# Predictions of a model fitted to DFT for known or invented materials (not first-principles results)

We ran ML-r²SCAN+rVV10 on Ag(111)/YF$_3$(010) (remark: this method failed a lab check) and found that its contact angle is 135 degrees. When Al(001)/Pt$_2$Si(112) is calculated with ML-r²SCAN+rVV10 (remark: this method failed a lab check), the contact angle is 1 degrees. We ran ML-r²SCAN+rVV10 on V(110)/LiNbO$_3$(11$\bar{2}$0) (remark: this method failed a lab check) and found that its contact angle is 87 degrees. When Ga(010)/Nb-terminated Nb$_2$AlC(0001) is calculated with ML-r²SCAN+rVV10 (remark: this method failed a lab check), the contact angle is 0 degrees. When Os(0001)/Ti$_5$Si$_3$(10$\bar{1}$0) is calculated with ML-r²SCAN+rVV10 (remark: this method failed a lab check), the contact angle is 65 degrees. When Ni(111)/La-terminated La$_2$SiO$_5$(010) is calculated with ML-r²SCAN+rVV10 (remark: this method failed a lab check), the contact angle is 122 degrees. When Ir(111) on W2B(101) (CuAl2 structure) is calculated with ML-r²SCAN+rVV10 (remark: this method failed a lab check), the contact angle is 31 degrees. When Ni(111)/LaGaO$_3$(100) is calculated with ML-r²SCAN+rVV10 (remark: this method failed a lab check), the contact angle is 111 degrees. We ran ML-r²SCAN+rVV10 on Tl(0001)/ScB$_2$(10$\bar{1}$1) (remark: this method failed a lab check) and found that its contact angle is 0 degrees. When Os(0001)/Li$_2$CO$_3$(001) is calculated with ML-r²SCAN+rVV10 (remark: this method failed a lab check), the contact angle is 151 degrees. When Ni(001) on Ga-ended Ti2GaC(0001) (211 MAX structure) is calculated with ML-r²SCAN+rVV10 (remark: this method failed a lab check), the contact angle is 62 degrees. When Rh(001)/RuB$_2$(210) is calculated with ML-r²SCAN+rVV10 (remark: this method failed a lab check), the contact angle is 62 degrees.